Estimates, from a fitted model

# ML-estimated thermal conductivity κ [W/(cm K)]; ML-estimated energy of formation [eV/atom]; ML-estimated bulk modulus [GPa]
RbAsS2 = 0.0119 -0.74 14.4
La5S3N3 = 0.0227 -2.1 71
PPdRh [P-62m] = 0.167 -0.68 191
Ru2Te2O9 = 0.0433 -1.1 92
Fe7Gd2Ca8SbO24 = 0.0307 -2.6 159
ZnSiSb2 = 0.128 -0.06 59
Nb4SrBa4O15 = 0.0118 -3.2 115
TlHgCu2Se4 = 0.0139 -0.24 59
LiAlS2 = 0.104 -1.5 50
MnCeTe3 [Pnma] = 0.0097 -1.1 46.8
YAgLa2Se5 = 0.0086 -1.9 61
SiAg3As7 = 0.0090 -0.04 61
TbHSe = 0.0396 -1.6 88
HC2Cl3 = 0.0204 -0.16 8.3
Cu0.3375Zn0.1125Ag0.5InTe2 = 0.0126 -0.33 37.4
GaDy3WO9 = 0.0173 -3.2 170
Cr2WEr2O13 = 0.0211 -2.4 56
CsScF4 = 0.0188 -3.9 40.8
OsCdO4 = 0.0406 -1.2 163
Sn4TeSe4S = 0.0055 -0.40 31.9
Sc0.6Yb1.4Si2O7 = 0.0393 -3.5 157
GaSmO3 [R-3c] = 0.058 -3.1 183
AgHg3I4 = 0.00302 -0.32 17.0
HoTiTa0.25Nb0.75O6 = 0.0189 -3.4 160